Surrogate-model predictions

Q: What does ML-predicted r²SCAN+rVV10 give for P63/mmc PtSn(10-11) on Fm-3m MgSe(100) (remark: this method failed a lab check: work of separation)?
A: The work of separation W$_{sep}$ is 1 J/m2.

Task: estimate the ML-predicted r²SCAN+rVV10 result for Pbcn W$_{2}$C (010) deposited on P6$_{3}$/mmc Ti$_{3}$SiC$_{2}$ (0001).
Answer: work of separation W$_{sep}$ 5.09 J/m2

Q: What does ML-predicted r²SCAN+rVV10 give for Fm$\bar{3}$m Na$_{2}$S (110) deposited on I$\bar{4}$2d AgInS$_{2}$ (110)?
A: The work of separation W$_{sep}$ is 0.75 J/m2.

Task: estimate the ML-predicted r²SCAN+rVV10 result for F$\bar{4}$3m AlP (110) deposited on R$\bar{3}$m NaErS$_{2}$ (10$\bar{1}$1).
Answer: work of separation W$_{sep}$ 0.75 J/m2